Q: What does ML-r²SCAN+rVV10 give for C2/m NbAs2(10-1) on P4/nmm BiOI(001) (remark: this method failed a lab check)?
A: The work of separation is 0.3 J/m².